Estimates, from a fitted model

For each compound: ML-estimated static dielectric constant; ML-estimated volume per atom [Å³]; ML-estimated formation enthalpy [eV per atom]; ML-estimated rigidity modulus [GPa]
Ba2DyNbCe0.0175Nd0.0005O6.04 (I4/m) | 40, 15.11, -3.42, 74
BaLaO$_3$ | 31, 18.12, -3.21, 40
Na2O8PSmTe (Ibca) | 11, 12.95, -2.47, 43
LiVHgO4 | 11, 12.66, -1.89, 26
NdSeTaO$_6$ | 18, 14.05, -2.64, 42
Zn$_2$SnGeP$_4$ | 12, 21.3, -0.29, 46
Ba$_3$Ca$_2$Ta$_4$O$_{15}$ | 35, 13.94, -3.31, 69
AgNbZnO4 | 15, 12.69, -2.00, 35
Ba$_5$V$_{3.03}$Nb$_{0.97}$O$_{15}$ | 13, 16.03, -3.07, 31
Ba2Hf2Zr3NiO13 | 28, 13.06, -3.44, 90
PbTi$_{0.72}$Te$_{0.28}$O$_3$ | 120, 14.10, -2.13, 34
GaV4HO12 | 11, 12.81, -2.19, 28
Tm2BeGa2O7 | 13, 11.21, -3.12, 79
Rb3GdTaTc3O16 | 10, 17.14, -2.19, 19
Fe$_2$Re$_3$O$_8$ | 15, 11.07, -1.58, 64
DyFe0.25In0.75O3 | 19, 12.66, -2.86, 71